Estimated by a model fitted to DFT

ML-predicted DFT-r2SCAN run on Y3Al5O12 [Ia-3d], Ge migration by the interstitial mechanism, garnet, charge 0 finished: migration barrier = 0.59 eV
estimated DFT-HSE06 run on GaP, Ga-on-P antisite complexed with Nb substituting for Ga (Ga(P)–Nb(Ga)) (remark: shallow levels aren't counted) finished: (−2/−1) CTL above the VBM = 1.89 eV
ML-predicted DFT-HSE06 run on monoclinic ZrO2 [P21/c], Se substituting for O complexed with Ta substituting for Zr (Se(O)–Ta(Zr)) finished: association energy for Se(O)′ + Ta(Zr)× -> (Se(O)-Ta(Zr))′ (positive = bound) = 0.55 eV
surrogate DFT-HSE06 run on 2H-MoS2 [P63/mmc], Sc substituting for Mo complexed with H at an interstitial site (Sc(Mo)–H(i)) (remark: shallow levels aren't counted) finished: (−1/0) CTL above the VBM = 0.17 eV
ML-estimated DFT-HSE06 run on ZnO, Cu at an interstitial site complexed with interstitial Zn (Cu(i)–Zn(i)) finished: association energy for neutral pair from neutral constituents (positive = bound) = -0.19 eV
estimated DFT-HSE06 run on ZnTe, Mg substituting for Zn complexed with the Te vacancy (Mg(Zn)–V(Te)) (remark: shallow levels aren't counted) finished: (0/+2) CTL above the VBM = 0.97 eV
estimated DFT-HSE06 run on 3C-SiC [F-43m], Cr on Si's site next to interstitial Be (remark: shallow levels aren't counted) finished: (0/+2) CTL below the CBM = 0.21 eV
ML-estimated DFT-HSE06 run on alpha-Al2O3, N substituting for O complexed with Cl at an interstitial site (N(O)–Cl(i)) finished: association energy for N(O)′ + Cl(i)× -> (N(O)-Cl(i))′ (positive = bound) = 0.53 eV
ML-DFT-HSE06 run on bixbyite Y2O3 [Ia-3], diffusion of interstitial Si, charge state +2 finished: migration barrier = 1.84 eV
ML-predicted DFT-HSE06 run on cuprite Cu2O, Sc substituting for Cu complexed with Ta substituting for Cu (Sc(Cu)–Ta(Cu)) (remark: shallow levels aren't counted) finished: (+2/+3) CTL above the VBM = 0.35 eV
surrogate DFT-HSE06 run on Si, Ge on a lattice site complexed with Cl at an interstitial site (Ge(Si)–Cl(i)) finished: association energy for Ge(Si)× + Cl(i)× -> (Ge(Si)-Cl(i))× (positive = bound) = -0.05 eV
ML-predicted DFT-HSE06 run on ceria (CeO2), Al substituting for Ce complexed with As substituting for Ce (Al(Ce)–As(Ce)) (remark: shallow levels aren't counted) finished: (+2/+3) CTL above the VBM = 0.53 eV